Machine-learning estimates for real and hypothetical materials (not first-principles results):

We ran ML-DFT-r2SCAN on a-CoTiAsB (atomic ratio Co:Ti:As:B = 72:6:9:13) (remark: a learned potential made the glass) and found that its mass density is 8.1 g cm⁻³.
We ran ML-r2SCAN+rVV10 on a-Sn–Ga–Mg–Ge–O (14.7 at.% Sn, 10.2 at.% Ga, 8.3 at.% Mg, 4.5 at.% Ge and 62.2 at.% O) (remark: a learned potential made the glass) and found that its mass density is 5.5 g cm⁻³.
We ran ML-r2SCAN+rVV10 on a-Al–Ti–Ba–O (34.8 at.% Al, 3.6 at.% Ti, 1.2 at.% Ba and 60.5 at.% O) (remark: a learned potential made the glass) and found that its mass density is 3.4 g cm⁻³.
When a-Al–Zr–Hf–O (13.1 at.% Al, 11.7 at.% Zr, 10.7 at.% Hf and 64.5 at.% O) is calculated with ML-r2SCAN+rVV10 (remark: a learned potential made the glass), the mass density is 6.1 g cm⁻³.
When a-Ta–Ti–Al–O (24.8 at.% Ta, 2.9 at.% Ti, 1.8 at.% Al and 70.5 at.% O) is calculated with ML-r2SCAN+rVV10 (remark: a learned potential made the glass), the mass density is 7.0 g cm⁻³.
We ran ML-r2SCAN+rVV10 on amorphous Te73Zr14Si13 oxide (remark: a learned potential made the glass) and found that its mass density is 5.1 g cm⁻³.
We ran ML-r2SCAN+rVV10 on a-Hf–Al–Si–O (14.7 at.% Hf, 10.5 at.% Al, 9.8 at.% Si and 64.9 at.% O) (remark: a learned potential made the glass) and found that its mass density is 5.7 g cm⁻³.
We ran ML-r2SCAN+rVV10 on amorphous Sr54Co46 oxynitride with 33% N (remark: a learned potential made the glass) and found that its mass density is 4.7 g cm⁻³.
We ran ML-DFT-r2SCAN on a-NiBiBTe (atomic ratio Ni:Bi:B:Te = 14:10:66:10) (remark: a learned potential made the glass) and found that its mass density is 6.3 g cm⁻³.
We ran ML-r2SCAN+rVV10 on a-In–W–Sn–O (20.2 at.% In, 9.1 at.% W, 4.4 at.% Sn and 66.3 at.% O) (remark: a learned potential made the glass) and found that its mass density is 6.9 g cm⁻³.
When a-Al–Zr–Hf–O (20.2 at.% Al, 11 at.% Zr, 5.5 at.% Hf and 63.3 at.% O) is calculated with ML-r2SCAN+rVV10 (remark: a learned potential made the glass), the mass density is 5.1 g cm⁻³.
We ran ML-r2SCAN+rVV10 on a-YInGeTe (atomic ratio Y:In:Ge:Te = 32:25:8:35) (remark: a learned potential made the glass) and found that its mass density is 5.8 g cm⁻³.
We ran ML-r2SCAN+rVV10 on amorphous Ga86Zn7Sn7 oxide (remark: a learned potential made the glass) and found that its mass density is 5.4 g cm⁻³.
We ran ML-r2SCAN+rVV10 on amorphous Pb42Te35Al23 oxide (remark: a learned potential made the glass) and found that its mass density is 6.4 g cm⁻³.
We ran ML-r2SCAN+rVV10 on a-Si–Zr–P–O (21.9 at.% Si, 6.9 at.% Zr, 3.9 at.% P and 67.3 at.% O) (remark: a learned potential made the glass) and found that its mass density is 2.8 g cm⁻³.
We ran ML-r2SCAN+rVV10 on amorphous Ta96Ni4 oxynitride with 7% N (remark: a learned potential made the glass) and found that its mass density is 7.7 g cm⁻³.
We ran ML-DFT-r2SCAN on amorphous Ta81B19 (remark: a learned potential made the glass) and found that its mass density is 15.3 g cm⁻³.
When amorphous Zr77Al23 oxynitride with 12% N is calculated with ML-r2SCAN+rVV10 (remark: a learned potential made the glass), the mass density is 5.1 g cm⁻³.
We ran ML-r2SCAN+rVV10 on amorphous Hf63Si37 oxide (remark: a learned potential made the glass) and found that its mass density is 6.6 g cm⁻³.
We ran ML-r2SCAN+rVV10 on amorphous Si62P28K10 oxide (remark: a learned potential made the glass) and found that its mass density is 2.3 g cm⁻³.
We ran ML-r2SCAN+rVV10 on a-Zr–Ti–O–N (35.4 at.% Zr, 4.8 at.% Ti, 18.5 at.% O and 41.3 at.% N) (remark: a learned potential made the glass) and found that its mass density is 5.5 g cm⁻³.
When a-Ga–Al–In–O (24 at.% Ga, 12.8 at.% Al, 3.2 at.% In and 60 at.% O) is calculated with ML-r2SCAN+rVV10 (remark: a learned potential made the glass), the mass density is 4.8 g cm⁻³.
When amorphous Hf63Al30Ti7 oxide is calculated with ML-r2SCAN+rVV10 (remark: a learned potential made the glass), the mass density is 7.6 g cm⁻³.
We ran ML-r2SCAN+rVV10 on a-SbTeSe (atomic ratio Sb:Te:Se = 24:35:41) (remark: a learned potential made the glass) and found that its mass density is 5.4 g cm⁻³.